Estimates for ideal, clean interfaces

Within ML-r²SCAN+rVV10, SnO2(100) on KTaO3(110) is found to have a work of separation of 1.43 J/m². Within ML-r²SCAN+rVV10, hexagonal La(0001) on TaO2(101) is found to have a work of separation of 2.13 J/m². ZrRu(100) on Cu2HgSiSe4(010) was studied in ML-r²SCAN+rVV10 (remark: this method failed a lab check: work of separation), where its work of separation equals 2.54 J/m². FeB(001) on Cu3Au(111) was studied in ML-r²SCAN+rVV10, where its work of separation equals 2.74 J/m². Within ML-r²SCAN+rVV10, ZrSiS(001) on Zn3P2(001) (remark: this method failed a lab check: work of separation) is found to have a work of separation of 0.66 J/m². Within ML-r²SCAN+rVV10, P6/mmm CoSn(10-10) on P63/mmc Lu(10-10) is found to have a work of separation of 3.43 J/m². P-31m Ta2N(10-10) on P-3m1 Tm2O2S(01-11) was studied in ML-r²SCAN+rVV10 (remark: this method failed a lab check: work of separation), where its work of separation equals 2.36 J/m². MoP(10-10) on TaNi3(010) was studied in ML-r²SCAN+rVV10, where its work of separation equals 4.27 J/m². Within ML-r²SCAN+rVV10, Immm V3B4(001) on Pa-3 RuSe2(100) (remark: this method failed a lab check: work of separation) is found to have a work of separation of 2.86 J/m². Nb2AlC(0001) on GeS(100) was studied in ML-r²SCAN+rVV10 (remark: this method failed a lab check: work of separation), where its work of separation equals 3.11 J/m². the interface between Sc(0001) and YSi(010) (CrB type) was studied in ML-r²SCAN+rVV10 (remark: this method has passed no lab check, and failed one on pairs that react), where its work of separation equals 2.05 J/m². Within ML-r²SCAN+rVV10, Fd-3m LaRu2(100) on Pnma PtGe(001) is found to have a work of separation of 2.99 J/m². Within ML-r²SCAN+rVV10, body-centered cubic W(111) on Ni3Sn4(20-1) is found to have a work of separation of 3.62 J/m². P21/m TiS3(001) on P-3m1 CaZn2As2(10-11) was studied in ML-r²SCAN+rVV10, where its work of separation equals 0.45 J/m². Within ML-r²SCAN+rVV10, LuPd(100) on Sr3GeO(100) (remark: this method failed a lab check: work of separation) is found to have a work of separation of 1.39 J/m². Fm-3m Cu(100) on Pm-3m Sc3InN(100) was studied in ML-r²SCAN+rVV10, where its work of separation equals 2.66 J/m². Within ML-r²SCAN+rVV10, IrGe(101) on LaCu2(10-11) is found to have a work of separation of 2.84 J/m². Within ML-r²SCAN+rVV10, Pm-3n Nb3Te(111) on P63/mmc MnTe(0001) (remark: this method failed a lab check: work of separation) is found to have a work of separation of 1.83 J/m². Within ML-r²SCAN+rVV10, VB2(10-11) on Nb2Se(001) is found to have a work of separation of 1.66 J/m². V6Si5(010) on HfB2(10-11) was studied in ML-r²SCAN+rVV10, where its work of separation equals 3.86 J/m². F-43m AlP(110) on Fm-3m KBr(110) was studied in ML-r²SCAN+rVV10, where its work of separation equals 0.37 J/m². Within ML-r²SCAN+rVV10, R-3m Sb(0001) on P-6m2 MoP(0001) is found to have a work of separation of 2.53 J/m². Within ML-r²SCAN+rVV10, the interface between Ga(010) and LaInO3(010) (orthorhombic perovskite type) (remark: this method failed a lab check: a work of adhesion's change between two substrates) is found to have a work of separation of 2.53 J/m². Within ML-r²SCAN+rVV10, PrMg(111) on Mo5Si3(101) is found to have a work of separation of 3.03 J/m². Within ML-r²SCAN+rVV10, TaIrTe4(001) on Ni3Se2(01-12) is found to have a work of separation of 0.29 J/m². Within ML-r²SCAN+rVV10, TaN(10-10) (P-62m) on BaNbO3(100) is found to have a work of separation of 3.39 J/m². P6/mmm NbB2(10-11) on Fm-3m SnF3(110) was studied in ML-r²SCAN+rVV10 (remark: this method failed a lab check: work of separation), where its work of separation equals 1.2 J/m². Within ML-r²SCAN+rVV10, Pnma IrGe(001) on Pm-3m PrMg(100) is found to have a work of separation of 3.42 J/m². Within ML-r²SCAN+rVV10, the interface between Sc(0001) and WO3(−101) (monoclinic tungsten trioxide type) (remark: this method failed a lab check: a work of adhesion's change between two substrates) is found to have a work of separation of 2.71 J/m². Within ML-r²SCAN+rVV10, zinc-blende BN(110) on Cu2ZnGeS4(110) is found to have a work of separation of 0.68 J/m². YGa2(11-20) on RuAl2(001) was studied in ML-r²SCAN+rVV10 (remark: this method failed a lab check: work of separation), where its work of separation equals 2.67 J/m². Bi2TeO5(100) on SnF4(001) was studied in ML-r²SCAN+rVV10, where its work of separation equals 0.26 J/m².